| Formula | Symmetry | Case | Theory | Remark | Result |
|---|---|---|---|---|---|
| HfPd3 on Si(111) | - | - | ML-r²SCAN with HSE06 band edges | this method failed a lab check | electron injection barrier 0.61 eV |
| amorphous Y44Si37Al16Ti3 oxide | - | - | ML-DFT-HSE06 | a learned potential made the glass | estimated Eg including tail states 5.14 eV |
| Na3Cr3VO8 (sodium chromium vanadium oxide) | C2 | - | ML-r²SCAN+U | - | mh* 8.9 mₑ |
| P63/mmc MnTe(11-20) on Pm-3m ScPt3(111) | - | - | ML-r²SCAN+rVV10 | this method failed a lab check | ideal work of separation 2.18 J/m2 |
| La-Cu compound LaCu3 | P6_3/mmc | (0001) slab | ML-DFT-r2SCAN | - | surface energy 1.03 J/m2 |
| La-Pd-Zn compound LaPd14Zn | P3 | - | ML-DFT-r2SCAN | - | E_form -0.27 eV per atom |
| Gd4Te7 | P2 | (010) surface | an ML model of the study of adsorption in HSE06 (starting from r²SCAN+rVV10's structures) | - | DFT-HSE06 adsorption energy of atomic sulfur -0.59 eV |
| ZrAs2O7 | P21/c | at 300 K | ML-DFT-r2SCAN | - | lattice thermal conductivity κl in the absence of isotopic disorder 1.46 W/m-K |
| V-Co-Ga compound V12CoGa3 | Pmmm | (112) slab | ML-DFT-r2SCAN | - | workfunction 4.05 eV |
| ScZr4N5 (scandium zirconium nitride) | C2/m | - | ML-DFT-HSE06 | - | estimated bandgap energy 0.00 eV |
| Y2NbAuGe2 (yttrium niobium gold germanide) | P3m1 | - | ML-DFT-r2SCAN | - | estimated bandgap energy 0.00 eV |
| CsSrAsO3 | P-1 | - | ML-DFT-r2SCAN | - | ε∞ (r2SCAN) 3.05 |